# Learned estimates of DFT results for materials that may not exist

## cubic Laves phase YPt2(110)/cubic antiperovskite Ca3PN(100) stack, coincidence cell 3
ML-r2SCAN+rVV10 results
remark: this method failed a lab check
work of separation W_sep: 2.19 J/m²